Machine-learning estimates, not calculations

We ran estimated r2SCAN+rVV10 on Fd-3m ZrMo2(111) on P63/mmc Ru(10-11) and found that its work of separation is 6.2 J/m².
When Rh (111)/Ta-terminated tungsten carbide-type TaN (10−11) is calculated with estimated r2SCAN+rVV10 (remark: this method has passed no lab check, and failed one on pairs that react), the work of separation is 5.2 J/m².
We ran estimated r2SCAN+rVV10 on cubic YH2 (111)/hexagonal GaN (0001)B (remark: this method failed a lab check: work of separation) and found that its work of separation is 2.3 J/m².
We ran estimated r2SCAN+rVV10 on orthorhombic CaB2O4 (001)/cubic Rb2SnCl6 (110) and found that its work of separation is 0.2 J/m².
When rhombohedral B13C2 (01-12)/monoclinic InGa3N4 (010) [wurtzite (11-20)] is calculated with estimated r2SCAN+rVV10 (remark: this method failed a lab check: work of separation), the work of separation is 3.6 J/m².
When orthorhombic ZrGe2 (010)/cubic Laves phase NdPt2 (110) is calculated with estimated r2SCAN+rVV10, the work of separation is 3.3 J/m².
We ran estimated r2SCAN+rVV10 on Na (110)/V2C (111) (remark: this method has passed no lab check, and failed one on pairs that react) and found that its work of separation is 1.2 J/m².
When cubic BaMoO3 (100)/cubic ScAl3 (110) is calculated with estimated r2SCAN+rVV10, the work of separation is 2.4 J/m².
We ran estimated r2SCAN+rVV10 on Ni(111) on BeAl2O4(101) (olivine structure) (remark: this method failed a lab check: a work of adhesion's change between two substrates) and found that its work of separation is 1.4 J/m².
We ran estimated r2SCAN+rVV10 on trigonal BaMg2P2 (10-11)/rhombohedral BaNiF6 (11-20) and found that its work of separation is 2.2 J/m².
We ran estimated r2SCAN+rVV10 on tetragonal YSi2 (001)/B1 KF (100) (remark: this method failed a lab check: work of separation) and found that its work of separation is 0.3 J/m².
When face-centered cubic Au (100)/CaF2-type NiSi2 (111) is calculated with estimated r2SCAN+rVV10, the work of separation is 2.5 J/m².
When Pca21 HfO2(110) on Fm-3m CaO(100) is calculated with estimated r2SCAN+rVV10, the work of separation is 1.2 J/m².
When CaCu5-type ThIr5 (10-10)/trigonal TiS2 (0001) is calculated with estimated r2SCAN+rVV10 (remark: this method failed a lab check: work of separation), the work of separation is 2.4 J/m².
When Fd-3m LuRh2(110) on Im-3m Ir3Ge7(110) is calculated with estimated r2SCAN+rVV10, the work of separation is 3.7 J/m².
We ran estimated r2SCAN+rVV10 on tetragonal V8N (110)/chalcopyrite-type ZnSnSb2 (110) (remark: this method failed a lab check: work of separation) and found that its work of separation is 3 J/m².